# Predictions of a model fitted to DFT for possibly hypothetical materials (not first-principles results)

[ML-r2SCAN+rVV10] cubic YPdMg (F-43m), (210)-oriented surface: surface energy σ = 1.27 J/m2